Estimates for ideal, clean interfaces

{"compound": "SrTl(111) on molybdenum monocarbide (11-20)", "method": "ML-r2SCAN+rVV10", "work of separation [J/m²]": 2.27}